Predictions of a model fitted to DFT

| Formula | Space group | Case | Functional | Remark | Result |
|---|---|---|---|---|---|
| K4Nb2Si8O23 (11-1) surface | P-1, no. 2 | from the bulk band edges | ML-DFT (r2SCAN) | - | ionisation energy 6.71 eV |
| ScFeNiGe2 | I-4m2, no. 119 | - | ML-DFT (r2SCAN) | - | ħω_p 2.56 eV |
| amorphous Zr26.7Ga10.4O51N12 | - | - | ML-r2SCAN with HSE06's shift | a learned potential made the glass; this method failed a lab check | estimated band gap energy by the Tauc method 3.75 eV |
| MnAl2I2Cl6 | C2/m | - | ML-r2SCAN+U+rVV10 | - | conduction-band effective mass 9.7 m_0 |
| ordered MoSe0.5S1.5 (21-30) surface | P63/mmc, no. 194 | - | ML-DFT (r2SCAN) | - | ionisation energy 5.16 eV |
| Hf3Tl | I4/mmm, no. 139 | - | ML-DFT (r2SCAN) | - | compression modulus 112 GPa |
| Y2CuIn3 (010) surface | Cm, no. 8 | - | ML-DFT (r2SCAN) | - | γ_surf 1.16 J/m^2 |
| Ag2Mo9Mn | P4/mmm, no. 123 | - | ML-DFT (r2SCAN) | - | estimated bandgap 0.00 eV |
| P63mc CdS(11-20) on R-3m Cs2O(10-14) | - | - | ML-r2SCAN+rVV10 | this method failed a lab check | work of separation 0.64 J/m^2 |
| Y2Ag2US6 (131) surface | C2/m, no. 12 | - | ML-r2SCAN+rVV10 | - | ionisation energy 4.77 eV |
| amorphous Al-Hf-B-Y-O (cation ratio Al:Hf:B:Y = 34:31:20:15) | - | - | ML-r2SCAN+rVV10 | a learned potential made the glass | ΔEf -3.38 eV atom⁻¹ |
| ordered HfGe0.5Si0.5 (10-11) surface | P63/mmc, no. 194 | - | ML-DFT (r2SCAN) | - | γ_surf 1.73 J/m^2 |
| amorphous Sb17As13Sc70 | - | - | ML-r2SCAN with HSE06's shift | a learned potential made the glass; this method failed a lab check | estimated band gap energy by the Tauc method 2.58 eV |
| Pd(111) in contact with NbO(110) | - | - | ML-r2SCAN+rVV10 | this method failed a lab check | work of separation 3.63 J/m^2 |
| Ag2ZnSiTe4 | I-4, no. 82 | temperature: 300 | ML-DFT (r2SCAN) | - | direction-averaged phonon thermal conductivity of the isotopically pure crystal at 300 K from the Boltzmann transport equation with r2SCAN 1.16 W/(m·K) |
| CaMg4ZrTi2O11 | C2/m, no. 12 | - | ML-hybrid DFT (HSE06) | - | estimated bandgap 4.66 eV |